# ML estimates (not calculations)

Calculations on the a-AlO₁.₇₁Be₀.₁₉/GaN interface with ML-r2SCAN with hybrid band edges (remark: a learned potential made the glass; this method failed a lab check) yield a conduction-band offset ΔE_c (Al₁O₁.₇₁Be₀.₁₉ relative to GaN) of 2.66 eV.

Calculations on the a-LaYO₃/4H-SiC interface with ML-r2SCAN with hybrid band edges (remark: a learned potential made the glass; this method failed a lab check) yield a conduction-band offset ΔE_c (LaYO₃ relative to 4H-SiC) of -0.01 eV.

Calculations on the a-Sc₀.₈Al₀.₂O₁.₅/Si interface with ML-r2SCAN with hybrid band edges (remark: a learned potential made the glass; this method failed a lab check) yield a conduction-band offset ΔE_c (Sc₀.₈Al₀.₂O₁.₅ relative to Si) of 1.66 eV.

Calculations on the a-CaZrN₂/1L-MoS₂ interface with ML-r2SCAN with hybrid band edges (remark: a learned potential made the glass; this method failed a lab check) yield a conduction-band offset ΔE_c (CaZrN₂ relative to MoS₂) of 1.68 eV.

With ML-r2SCAN with hybrid band edges, we obtain for the a-La₀.₉Y₀.₁O₁.₅/GaN interface (remark: a learned potential made the glass; this method failed a lab check) a conduction-band offset ΔE_c (La₀.₉Y₀.₁O₁.₅ relative to GaN) of 1.67 eV.

With ML-r2SCAN with hybrid band edges, we obtain for amorphous Ti0.6La0.4O1.54N0.17 on Ge (remark: a learned potential made the glass; this method failed a lab check) a conduction-band offset ΔE_c (Ti₀.₆La₀.₄O₁.₅₄N₀.₁₇ relative to Ge) of 1.75 eV.

With ML-r2SCAN with hybrid band edges, we obtain for the a-Hf₀.₈Ti₀.₂O₂/Si interface (remark: a learned potential made the glass; this method failed a lab check) a conduction-band offset ΔE_c (Hf₀.₈Ti₀.₂O₂ relative to Si) of 0.96 eV.

Calculations on the a-Ga₀.₅P₀.₅O₁.₇₁N₀.₁₉/GaN interface with ML-r2SCAN with hybrid band edges (remark: a learned potential made the glass; this method failed a lab check) yield a conduction-band offset ΔE_c (Ga₀.₅P₀.₅O₁.₇₁N₀.₁₉ relative to GaN) of 2.60 eV.